Learned estimates of DFT results for known or invented materials (not calculations):

We ran ML-r2SCAN+rVV10 on P63mc GaN(10-10) on P31c Si3N4(10-10) (remark: this method failed a lab check) and found that its W_sep is 2.5 J m-2.

We ran ML-HSE06 + spin-orbit coupling on Al0.0625Ga0.9375As0.5625Sb0.4375/Ge on GaAs(110) (remark: this method failed a lab check) and found that its conduction band offset E_c(Ge) − E_c(Al0.0625Ga0.9375As0.5625Sb0.4375) is 0.0 eV.

When Y2H18Ir2C17O8 [#216] (at 300 K) is calculated with ML-r²SCAN, the k_L (no isotope scattering) is 1.3 W/mK.

When Sn2B2Pt2SeS4 [#12] is calculated with ML-HSE06, on the structure from r2SCAN+rVV10, the high-frequency dielectric constant (HSE06) is 11.

When a Ga-on-Ca antisite defect (Ga_Ca) in Ca3Ga2O6 [#139] is calculated with ML-r2SCAN with HSE06 band edges (remark: further charges may be stable), the E(+/0) - E_VBM is 3.2 eV.

When InxGa1−xP (x = 0.1875)/GaAs on In0.5625Ga0.4375P(001) is calculated with ML-HSE06 + spin-orbit coupling (remark: this method failed a lab check), the conduction band offset E_c(GaAs) − E_c(In0.1875Ga0.8125P) is -0.2 eV.

When a W (100) (Pm-3n)/cubic Cu3TaTe4 (110) stack, fit 2 is calculated with ML-r2SCAN+rVV10 (remark: this method failed a lab check), the W_sep is 2.3 J m-2.

We ran ML-r2SCAN+rVV10 on 1L-BiOBr on a graphite electrode and found that its W_ad (unrelaxed) is 0.3 J m-2.

We ran ML-r²SCAN on ScAl3N4 [#186] (at 300 K) and found that its k_L (no isotope scattering) is 79 W/mK.

We ran ML-r2SCAN+rVV10 on the (010) RbTiVS4 surface [#8] and found that its γ_surf is 0.5 J m-2.

When the (001) KSi8As3 surface [#11] is calculated with ML-r²SCAN, the γ_surf is 0.3 J m-2.

We ran an ML model of a dielectric-dependent hybrid + spin-orbit coupling on CaSnO3/LaScxIn1−xO3 (x = 0.25) on PrScO3(001) (remark: this method failed a lab check) and found that its valence band offset E_v(CaSnO3) − E_v(LaSc0.25In0.75O3) is -0.9 eV.

When Al in dilute solid solution in fcc In is calculated with ML-r²SCAN, the enthalpy of dissolution of the solute from its elemental form is 0.5 eV.

We ran an ML model of a learned potential on a-Se40S33As17Ga10 and found that its mass density ρ_m is 3.7 g/cc.

We ran ML-r2SCAN+rVV10 on the interface between CoAl (110) and TiAl-terminated Ti3AlC (001) (antiperovskite structure) (remark: this method failed a lab check) and found that its W_sep is 3.3 J m-2.

When ScZn on Ga2AsP(110) is calculated with ML-r²SCAN, the interfacial energy is -0.8 J m-2.

When a Cl substitutional on O (Cl_O) in CaGa2O4 [#14] is calculated with ML-HSE (remark: further charges may be stable), the acceptor ionization energy (0/−) is 4.3 eV.

When Pb2SiO6 [#5] is calculated with ML-HSE, the shear modulus of elasticity is 23 GPa.

When amorphous Sb72Ti28 oxynitride with 15% N is calculated with ML-HSE (remark: a learned potential made the glass), the estimated band gap including tail states is 3.0 eV.

We ran ML-r²SCAN on a-SiO2 with a V3Ta overlayer (remark: a learned potential made the glass; this method failed a lab check) and found that its effective work function of the metal on the dielectric is 4.0 eV.

When Nd2MgIrSe6 [P21/c] is calculated with ML-r²SCAN, the bulk elastic modulus is 71 GPa.

We ran ML-GGA-PBEsol on Y12Ni6Ge [#204] and found that its shear modulus of elasticity is 25 GPa.

We ran ML-r2SCAN+rVV10 on a tetragonal FePt (101)/cubic Cu (111) stack, fit 2 (remark: this method failed a lab check) and found that its W_sep is 3.7 J m-2.

We ran ML-r²SCAN on TiAg4Rh3 [#187] and found that its estimated energy band gap is 0.0 eV.